Surrogate-model predictions

Task: estimate the ML-predicted r2SCAN meta-GGA result for interstitial Zr diffusion in carborundum (SiC) (P6<sub>3</sub>mc, hexagonal) (4H, charge state +2).
Answer: migration barrier 2.33 eV